Estimates for ideal, clean interfaces

* monoclinic Nb₆C₅(021)/rhombohedral Ba₂PCl(0001) junction: ML-estimated r²SCAN+rVV10 (remark: this method failed a lab check: work of separation) work of separation (WoS) 0.8 J/m2
* orthorhombic CuSe₂(010)/orthorhombic Na₂PtO₂(001) junction: ML-estimated r²SCAN+rVV10 (remark: this method failed a lab check: work of separation) work of separation (WoS) 0.5 J/m2
* monoclinic As₂Te₃(100)/orthorhombic BaCu₄S₃(010) junction: ML-estimated r²SCAN+rVV10 work of separation (WoS) 0.6 J/m2
* cubic LaBi(100)/cubic ScS(100) junction: ML-estimated r²SCAN+rVV10 work of separation (WoS) 0.6 J/m2
* hexagonal WC(101̄0)/tetragonal Ga₂Te₅(101) junction: ML-estimated r²SCAN+rVV10 (remark: this method failed a lab check: work of separation) work of separation (WoS) 1.1 J/m2
* cubic TmAu(110)/orthorhombic Sr₂Nb₂O₇(010) junction: ML-estimated r²SCAN+rVV10 (remark: this method failed a lab check: work of separation) work of separation (WoS) 1.5 J/m2
* tetragonal TeO₂(110)/rhombohedral SrCN₂(112̄0) junction: ML-estimated r²SCAN+rVV10 work of separation (WoS) 1 J/m2
* cubic ScRh₃(110)/rhombohedral NiS(022̄1) junction: ML-estimated r²SCAN+rVV10 work of separation (WoS) 3.1 J/m2
* rhombohedral KDyS₂(101̄4)/cubic AlAs(110) junction: ML-estimated r²SCAN+rVV10 work of separation (WoS) 0.7 J/m2
* P63/m Ti3Se4(10-10) on P63/m Nb3Se4(10-10): ML-estimated r²SCAN+rVV10 work of separation (WoS) 2.1 J/m2
* cubic Na(110)/rhombohedral PtCoO₂(112̄0) junction: ML-estimated r²SCAN+rVV10 work of separation (WoS) 1.6 J/m2
* Im-3m Na(110) on C2/c Al2Ge2O7(110): ML-estimated r²SCAN+rVV10 (remark: this method failed a lab check: work of separation) work of separation (WoS) 2.1 J/m2
* Pm-3m YB6(110) on Pbam Ca2SnO4(010): ML-estimated r²SCAN+rVV10 (remark: this method failed a lab check: work of separation) work of separation (WoS) 2.6 J/m2
* P63/m Si3N4(10-10) on Fm-3m SrS(100): ML-estimated r²SCAN+rVV10 work of separation (WoS) 1.3 J/m2
* Cd(0001) on Ti-ended Ti2AlC(0001) (211 MAX structure): ML-estimated r²SCAN+rVV10 (remark: this method has passed no lab check, and failed one on pairs that react) interfacial cleavage energy 3.1 J/m2
* tetragonal MnO₂(101)/orthorhombic CsO(010) junction: ML-estimated r²SCAN+rVV10 work of separation (WoS) 1.1 J/m2